Surrogate-model predictions for materials that may not exist

BaHfF6 (space group Cmme) was studied in ML-r2SCAN + SOC, where its valence spin splitting equals 0.00 meV.
Fr2NaInF6 (space group Fm-3m) was studied in ML-r2SCAN + SOC, where its valence spin splitting equals 0.00 meV.
(H3O)NO3 (space group R-3) was studied in ML-r2SCAN + SOC, where its valence spin splitting equals 0.00 meV.
Na3Sr3AlAs4 (space group P63mc) was studied in ML-r2SCAN + SOC, where its valence spin splitting equals 0.00 meV.
TlBiZn2Cl8 (space group R-3) was studied in ML-r2SCAN + SOC, where its valence spin splitting equals 0.00 meV.
Within ML-r2SCAN + SOC, C5H11Cl3KO (space group P-1) is found to have a valence spin splitting of 0.00 meV.
Within ML-r2SCAN + SOC, Sr3TeO6 (space group Fm-3m) is found to have a valence spin splitting of 0.00 meV.
Ra3B2S6 (space group C2/c) was studied in ML-r2SCAN + SOC, where its valence spin splitting equals 0.00 meV.
C6H7Cl2N (space group P-1) was studied in ML-r2SCAN + SOC, where its valence spin splitting equals 0.00 meV.
Within ML-r2SCAN + SOC, CaSn2O5 (space group Pbam) is found to have a valence spin splitting of 0.00 meV.
Within ML-r2SCAN + SOC, Mg3ZnTe4 (space group P-43m) is found to have a valence spin splitting of 0.00 meV.
Rb2CeSc2Se6 (space group C2/m) was studied in ML-r2SCAN + SOC, where its valence spin splitting equals 0.00 meV.
Within ML-r2SCAN + SOC, C14H10N6 (space group P-1) is found to have a valence spin splitting of 0.00 meV.
Within ML-r2SCAN + SOC, KInBr4 (space group Cmcm) is found to have a valence spin splitting of 0.00 meV.
Within ML-r2SCAN + SOC, C14H10F2O2 (space group P63) is found to have a valence spin splitting of 0.01 meV.
Within ML-r2SCAN + SOC, Sn(SO3)2 (space group Pa-3) is found to have a valence spin splitting of 0.00 meV.
Within ML-r2SCAN + SOC, Cs2ScBiCl6 (space group Fm-3m) is found to have a valence spin splitting of 0.00 meV.
K2RbLaBr6 (space group R3) was studied in ML-r2SCAN + SOC, where its valence spin splitting equals 9.43 meV.
KBaNiH5 (space group P4/mmm) was studied in ML-r2SCAN + SOC, where its valence spin splitting equals 0.00 meV.
Within ML-r2SCAN + SOC, K2VCr2HO10 (space group P21) is found to have a valence spin splitting of 0.01 meV.
C12H9Y3O2S (space group P-1) was studied in ML-r2SCAN + SOC, where its valence spin splitting equals 0.00 meV.
Within ML-r2SCAN + SOC, KSbI4 (space group C2/c) is found to have a valence spin splitting of 0.00 meV.
C5H7N3S4 (space group P-1) was studied in ML-r2SCAN + SOC, where its valence spin splitting equals 0.00 meV.
Within ML-r2SCAN + SOC, Ge4H10F2N6O4Zn (space group P21/c) is found to have a valence spin splitting of 0.00 meV.